Calculated results with some random noise added

According to approximate r2SCAN, migration of interstitial Pd in GeO2 (P3121) (α-quartz, charge 0) has a rate-limiting migration barrier (along [0 0 1]) of 0.85 eV.

At the approximate r2SCAN level, migration of interstitial Be in InGaAs2 (P-4m2) (ordered zinc-blende, charge +2) shows a hopping barrier for long-range diffusion (within the (0 0 1) plane) of 1.26 eV.